Machine-learning estimates, not calculations

- P4/mbm Mo3B2(100) on I-42d ZnSnSb2(100): ML-estimated r2SCAN+rVV10 (remark: this method failed a lab check: work of separation) work of separation per unit area 2.68 J/m^2
- fcc Co(100)/hexagonal Li<sub>3</sub>P(10-10) junction: ML-estimated r2SCAN+rVV10 (remark: this method failed a lab check: work of separation) work of separation per unit area 1.82 J/m^2
- Pm-3m ScPd3(110) on P63/mmc Pt2Si3(0001): ML-estimated r2SCAN+rVV10 work of separation per unit area 3.5 J/m^2
- cubic TiN(100)/rock-salt PaN(100) junction: ML-estimated r2SCAN+rVV10 work of separation per unit area 1.99 J/m^2
- Pm-3m PdCu3(111) on R-3m TlSbTe2(0001): ML-estimated r2SCAN+rVV10 (remark: this method failed a lab check: work of separation) work of separation per unit area 0.86 J/m^2
- hexagonal V<sub>2</sub>AlC(0001)/hexagonal ZnO(11-20) junction: ML-estimated r2SCAN+rVV10 (remark: this method failed a lab check: work of separation) work of separation per unit area 3.98 J/m^2
- cubic TaIr<sub>3</sub>(100)/C15 HfMo<sub>2</sub>(111) junction: ML-estimated r2SCAN+rVV10 work of separation per unit area 6.18 J/m^2
- CuZn(110)/SiO<sub>2</sub>(110) (rutile type): ML-estimated r2SCAN+rVV10 (remark: this method failed a lab check: a work of adhesion's change between two substrates) interface separation energy 0.64 J/m^2
- cubic Fe(110)/L21 Co<sub>2</sub>MnAl(111) junction: ML-estimated r2SCAN+rVV10 work of separation per unit area 5.01 J/m^2
- F-43m ScNiSb(100) on I-42d CdSnAs2(100): ML-estimated r2SCAN+rVV10 work of separation per unit area 1.26 J/m^2
- hexagonal TaS<sub>2</sub>(0001)/trigonal SiTe<sub>2</sub>(0001) junction: ML-estimated r2SCAN+rVV10 work of separation per unit area 0.35 J/m^2
- I4/m Nb4N5(100) on Fm-3m Rb2SnCl6(111): ML-estimated r2SCAN+rVV10 (remark: this method failed a lab check: work of separation) work of separation per unit area 1.52 J/m^2